{"formula": "CdCsF6Rh", "sg": "Imma, no. 74", "xc": "ML-HSE06", "ε∞": 2.50}
{"formula": "As2Fe3Na5O10", "sg": "P1, no. 1", "xc": "ML-HSE06, on the structure from r2SCAN+U", "ε∞": 3.60}
{"formula": "C3Ga3Sc", "sg": "R3, no. 146", "xc": "ML-r2SCAN", "ε∞": 10.9}
{"formula": "ordered W0.75Mo0.25Se1.5S0.5", "sg": "Pbcn, no. 60", "xc": "ML-r2SCAN and r2SCAN+rVV10", "ε∞": 12.0}